Formula  Symmetry  System  Theory  Remark  Ionization potential [eV]
AlVMoO$_{7}$ (aluminum vanadium molybdenum oxide)  Pnma  (102)-oriented surface  ML-r²SCAN  -  8.0
TmBiTe$_{3}$ (thulium bismuth telluride)  R3m  (11-20)-oriented surface  ML-r2SCAN+rVV10  4f levels left out  5.1
LiFe$_{2}$GaO$_{4}$ (lithium iron gallium oxide)  I-42m  (102)-oriented surface  ML-r2SCAN+rVV10  -  3.7
LiAlGe6  P-1  (111) surface  ML-r2SCAN+rVV10  -  4.4
YbSmP6H10N2O20  P21  (001) surface  ML-r²SCAN  4f levels left out  7.2
LiTcN2  P63/mmc  (0001) surface  ML-r²SCAN  -  1.7
(001) Ag$_{2}$CdSiTe$_{4}$ surface  I-42m  -  ML-r²SCAN  -  5.0
KPO3  Pnma  (001) surface  ML-r2SCAN+rVV10  -  6.4
CsAg$_{3}$Te$_{2}$ (cesium silver telluride)  C2/m  (001)-oriented surface  ML-r2SCAN+rVV10  -  2.4
CsAlCr$_{2}$O$_{8}$ (cesium aluminum chromium oxide)  C2/m  (10-1)-oriented surface  ML-r2SCAN+rVV10  -  7.7
Ba$_{4}$SnTe$_{5}$ (barium tin telluride)  I4/mmm  (001)-oriented surface  ML-r²SCAN  -  4.2
(01-12) Mg$_{3}$Sn$_{3}$O$_{6}$As$_{2}$ surface  R-3m  -  ML-r²SCAN  -  4.6
(211) NaCl-type AgI surface  -  -  ML-r2SCAN+rVV10  -  5.7
Na$_{2}$CdOsN$_{4}$ (sodium cadmium osmium nitride)  I-42m  (110)-oriented surface  ML-r²SCAN  -  3.7
(110) Zn$_{2}$GeO$_{4}$ surface  Imma  -  ML-r²SCAN  -  6.1
(100) AsP surface  Cmc2$_{1}$  -  ML-r²SCAN  -  5.1